Machine-learning estimates, not calculations

cubic CaF2 (calcium difluoride) (No. 225), Re_i diffusion, fluorite-type, q=+2
functional: surrogate HSE06
migration barrier: 2.36 eV

hexagonal TaN (tantalum(III) nitride) (No. 187), vacancy-assisted diffusion of substitutional Cl on N sites, WC-type
functional: surrogate r²SCAN
migration barrier: 4.55 eV

monoclinic Al2O3 (aluminum(III) oxide) (No. 12), C_i diffusion, θ-phase, q=0
functional: ML-HSE06
migration barrier: 1.34 eV

cubic GaSb (gallium(III) antimonide) (No. 216), Si_i diffusion, zinc-blende, q=+2
functional: estimated r²SCAN
migration barrier: 0.91 eV

cubic In2O3 (diindium trioxide) (No. 206), Sb_i diffusion, bixbyite, q=-1
functional: surrogate r²SCAN
migration barrier: 1.33 eV

cubic Y2O3 (yttrium sesquioxide) (No. 206), vacancy-assisted diffusion of substitutional Mn on Y sites, bixbyite, q=+1
functional: ML-estimated r²SCAN
migration barrier: 2.86 eV

ZnSe (F-43m), Sc migration by the vacancy mechanism, zinc-blende, on Zn's site, paired with a vacancy of Zn, charge -1
functional: ML-r²SCAN
migration barrier: 1.44 eV

ZnS (F-43m), Ge migration by the interstitial mechanism, zinc-blende, charge +2
functional: surrogate r²SCAN
migration barrier: 0.85 eV

hexagonal SiC (carborundum) (No. 186), Cu_i diffusion, 4H, q=0
functional: ML-predicted r²SCAN
migration barrier: 1.23 eV

orthorhombic Si2N2O (disilicon dinitride oxide) (No. 36), Mn_i diffusion, orthorhombic, q=+1
functional: ML-estimated r²SCAN
migration barrier: 0.31 eV

tetragonal ZrO2 (zirconium(IV) oxide) (No. 137), vacancy-assisted diffusion of substitutional In on Zr sites, tetragonal, q=-5
functional: ML-estimated HSE06
migration barrier: 2.83 eV

cubic CdTe (cadmium(II) telluride) (No. 216), Ti_i diffusion, zinc-blende, q=+1
functional: ML-predicted r²SCAN
migration barrier: 1.03 eV

orthorhombic YF3 (yttrium(III) fluoride) (No. 62), Br_i diffusion, orthorhombic, q=+1
functional: ML-estimated r²SCAN
migration barrier: 0.92 eV

monoclinic HfO2 (hafnium(IV) oxide) (No. 14), Si_i diffusion, monoclinic, q=-2
functional: ML-predicted r²SCAN
migration barrier: 1.94 eV

cubic MgO (magnesium monoxide) (No. 225), vacancy-assisted diffusion of substitutional Na on Mg sites, rock-salt, q=-3
functional: ML-predicted r²SCAN
migration barrier: 2.05 eV

SnO (P4/nmm), Si migration by the interstitial mechanism, tetragonal, charge +2
functional: ML-r²SCAN
migration barrier: 1.05 eV